Machine-learning estimates, not calculations

surrogate r2SCAN+rVV10 run on P63/mmc Mg(0001)/Amm2 BaTiO3(100) stack (remark: this method failed a lab check: work of separation) finished: work of separation W_sep = 1.3 J/m^2
surrogate r2SCAN+rVV10 run on Fm-3m NdSb(100)/Fm-3m Co(111) stack finished: work of separation W_sep = 2.3 J/m^2
surrogate r2SCAN+rVV10 run on Pm-3n Nb3Ge(100)/Pm-3m SrMnO3(100) stack (remark: this method failed a lab check: work of separation) finished: work of separation W_sep = 4.2 J/m^2
surrogate r2SCAN+rVV10 run on I4/m Ba2CaWO6(112) on Pnma SrHfO3(001) finished: work of separation W_sep = 3 J/m^2
surrogate r2SCAN+rVV10 run on P6/mmm YGa2(0001)/Pnma SrV2O6(100) stack (remark: this method failed a lab check: work of separation) finished: work of separation W_sep = 2.1 J/m^2
surrogate r2SCAN+rVV10 run on Pnma GdScO3(100)/P212121 BaSiO3(001) stack finished: work of separation W_sep = 1.2 J/m^2
surrogate r2SCAN+rVV10 run on Fm-3m NiSi2(110) on P4/nmm WO3(001) (remark: this method failed a lab check: work of separation) finished: work of separation W_sep = 1 J/m^2
surrogate r2SCAN+rVV10 run on I4/mcm W5Si3(100)/Fm-3m BaTe(100) stack (remark: this method failed a lab check: work of separation) finished: work of separation W_sep = 1.1 J/m^2
surrogate r2SCAN+rVV10 run on Ia-3 In2O3(110)/P21/m HfS3(001) stack finished: work of separation W_sep = 0.5 J/m^2
surrogate r2SCAN+rVV10 run on R-3c LaAlO3(10-14) on Ia-3 Dy2O3(110) finished: work of separation W_sep = 2.1 J/m^2
surrogate r2SCAN+rVV10 run on Pm-3m Fe4N(100)/P6/mmm VB2(10-12) stack finished: work of separation W_sep = 5.5 J/m^2
surrogate r2SCAN+rVV10 run on Fm-3m Cs2PbCl6(110)/Fm-3m SrF2(110) stack finished: work of separation W_sep = 0.2 J/m^2
surrogate r2SCAN+rVV10 run on Pm-3m HoHg(100)/Pm-3m ScPd3(110) stack finished: work of separation W_sep = 3.7 J/m^2
surrogate r2SCAN+rVV10 run on Cmcm InVO4(010) on F-43m BP(111)B finished: work of separation W_sep = 1.4 J/m^2
surrogate r2SCAN+rVV10 run on P63/mmc PtSn(10-10)/I4/mcm BaTe2(112) stack (remark: this method failed a lab check: work of separation) finished: work of separation W_sep = 0.9 J/m^2
surrogate r2SCAN+rVV10 run on Pmmn RuB2(001)/F-43m HfPdSn(100) stack (remark: this method failed a lab check: work of separation) finished: work of separation W_sep = 3.2 J/m^2